Estimates for ideal, clean interfaces

When Immm Nb3B4(101) on R-3m MgCN2(01-12) is calculated with surrogate r2SCAN+rVV10 (remark: this method failed a lab check: work of separation), the work of separation is 1.24 J m⁻².
When P42/mnm RuO2(110) on Pm-3m SmRh(100) is calculated with surrogate r2SCAN+rVV10, the work of separation is 4.53 J m⁻².
We ran surrogate r2SCAN+rVV10 on a tetragonal MnIr (112)/tetragonal Ir₃Si (101) junction and found that its work of separation is 4.61 J m⁻².
We ran surrogate r2SCAN+rVV10 on an orthorhombic NiSi (001)/orthorhombic SrCaGe (001) junction (remark: this method failed a lab check: work of separation) and found that its work of separation is 1.91 J m⁻².
We ran surrogate r2SCAN+rVV10 on an orthorhombic IrSi (101)/hexagonal La (0001) junction and found that its work of separation is 3.21 J m⁻².
We ran surrogate r2SCAN+rVV10 on an orthorhombic Zr₃AlN (021)/tetragonal NbPd₃ (112) junction and found that its work of separation is 4.01 J m⁻².
We ran surrogate r2SCAN+rVV10 on a L12-ordered CuAu₃ (100)/cubic PbS (100) junction (remark: this method failed a lab check: work of separation) and found that its work of separation is 1.21 J m⁻².
We ran surrogate r2SCAN+rVV10 on a tetragonal Zr₃Ge (100)/rhombohedral LaAlO₃ (011̄2) junction (remark: this method failed a lab check: work of separation) and found that its work of separation is 1.93 J m⁻².
When a rhombohedral RbLuO₂ (101̄4)/cubic RbI (110) junction is calculated with surrogate r2SCAN+rVV10, the work of separation is 0.43 J m⁻².
When a tetragonal TiAl₃ (001)/cubic SrZrO₃ (100) junction is calculated with surrogate r2SCAN+rVV10 (remark: this method failed a lab check: work of separation), the work of separation is 1.48 J m⁻².
We ran surrogate r2SCAN+rVV10 on a D8m W₅Si₃ (101)/hexagonal Mo₂GaC (0001) junction and found that its work of separation is 5.13 J m⁻².
We ran surrogate r2SCAN+rVV10 on a cubic SrHg (100)/pyrite-type PdAs₂ (110) junction and found that its work of separation is 2.07 J m⁻².
We ran surrogate r2SCAN+rVV10 on a cubic YZn (111)/bcc Cs (111) junction and found that its work of separation is 0.77 J m⁻².
When a trigonal Sc₂C (0001)/trigonal CaI₂ (0001) junction is calculated with surrogate r2SCAN+rVV10 (remark: this method failed a lab check: work of separation), the work of separation is 0.29 J m⁻².
When a tetragonal ScPO₄ (110)/cubic NaCl (100) junction is calculated with surrogate r2SCAN+rVV10, the work of separation is 0.25 J m⁻².
We ran surrogate r2SCAN+rVV10 on R-3m KLaTe2(10-14) on Pnnm InS(010) and found that its work of separation is 0.59 J m⁻².
We ran surrogate r2SCAN+rVV10 on a tetragonal PbClF (001)/cubic MgAl₂O₄ (100) junction and found that its work of separation is 1.05 J m⁻².
We ran surrogate r2SCAN+rVV10 on a cubic ScSe (100)/orthorhombic BaCl₂ (001) junction (remark: this method failed a lab check: work of separation) and found that its work of separation is 0.42 J m⁻².
When a rhombohedral Fe₂O₃ (011̄2)/cubic pyrochlore Ca₂Ta₂O₇ (100) junction is calculated with surrogate r2SCAN+rVV10, the work of separation is 1.28 J m⁻².
We ran surrogate r2SCAN+rVV10 on Pnnm CrB4(001) on Fm-3m Na2S(111) (remark: this method failed a lab check: work of separation) and found that its work of separation is 0.66 J m⁻².
When a hexagonal Ti (0001)/orthorhombic YSi (010) junction is calculated with surrogate r2SCAN+rVV10, the work of separation is 2.46 J m⁻².
When Ag(111) on LaPO4(001) (monazite structure) is calculated with surrogate r2SCAN+rVV10 (remark: this method failed a lab check: a work of adhesion's change between two substrates), the work of separation is 0.59 J m⁻².
We ran surrogate r2SCAN+rVV10 on F-43m ZnS(100) on R-3m SnSb2Te4(0001) and found that its work of separation is 0.37 J m⁻².
When a hexagonal MoC (101̄0)/cubic FeNi₃ (100) junction is calculated with surrogate r2SCAN+rVV10, the work of separation is 5.55 J m⁻².